Surrogate-model predictions

Calculations on the -4 state of the Sr_Ga–V_Ga complex in zinc-blende GaSb with ML-predicted r2SCAN yield a migration enthalpy of 2.29 eV. With ML-HSE06, we obtain for substitutional Nb on the Zn site with one N atom in place of a host O atom as its nearest neighbour in wurtzite ZnO (P63mc) a binding energy of the complex formed via N_O(-1) + Nb_Zn(+2) → N_O–Nb_Zn(+1) of 1.7 eV. Calculations on the nearest-neighbour pair of a single Se atom replacing Si and an interstitial Li atom in diamond cubic Si (Fd-3m) with surrogate HSE06 (remark: shallow levels aren't counted) yield a +2/+1 level relative to the VBM of 0.18 eV. Calculations on the first-neighbour pair formed by the C_Zr substitutional defect and the Sc-on-Zr substitution in monoclinic ZrO2 with ML-HSE06 yield a charge-conserving binding energy for C_Zr(-4) + Sc_Zr(-1) → C_Zr–Sc_Zr(-5) of -0.43 eV. With ML-predicted HSE06, we obtain for a complex of substitutional Cd on the Hf sublattice and a C interstitial in monoclinic HfO2 a complex binding energy for total charge -2 of 0.72 eV. Calculations on an empty B lattice site in the first coordination shell of a single Na atom replacing B in h-BN (P63/mmc) with ML-predicted HSE06 yield a binding energy when E_F lies at mid-gap of 3.27 eV. Calculations on the nearest-neighbour configuration of the N interstitial and the Cl_O substitutional defect in α-quartz GeO2 (P3121) with ML-predicted HSE06 yield a charge-neutral pair binding energy of 3.2 eV. Calculations on a complex of Cu on the C sublattice and the V_C defect at nearest-neighbour separation in 4H-SiC with estimated HSE06 (remark: shallow levels aren't counted) yield a -1/-2 level relative to the VBM of 2.71 eV. With ML-estimated HSE06, we obtain for the Zr_Si-Cr_i pair in β-Si3N4 an energy released by the reaction Zr_Si(0) + Cr_i(+1) → Zr_Si–Cr_i(+1) of 0.57 eV. Calculations on a complex of a Li interstitial and a Mn interstitial in HfZrO4 (Pc) (an ordered alloy) with estimated HSE06 yield a binding energy of the complex formed via Li_i(-1) + Mn_i(-1) → Li_i–Mn_i(-2) of 0.48 eV. Calculations on Ge in place of one Ga atom paired with Mn in place of one Ga atom in wurtzite GaN with ML-estimated HSE06 (remark: shallow levels aren't counted) yield a +1/0 transition level relative to the CBM (downward) of 2.03 eV. Calculations on Pd at a Ge site next to a Fe_i interstitial in Ge-I with ML-predicted HSE06 (remark: shallow levels aren't counted) yield a thermodynamic charge transition level (0/-1) from the valence band of 0.6 eV.